Q: What does ML-r2SCAN+rVV10 give for CaZn [P-1]?
A: The shear modulus is 14 GPa.

Task: estimate the ML-DFT-r2SCAN result for Ho3Ni6Ge2 [Im-3m].
Answer: shear modulus 70 GPa

Task: estimate the ML-DFT-r2SCAN result for Na4PoO5 [P-1].
Answer: shear modulus 40 GPa

Task: estimate the ML-DFT-r2SCAN result for Dy5Si3O12N [P63/m].
Answer: shear modulus 69 GPa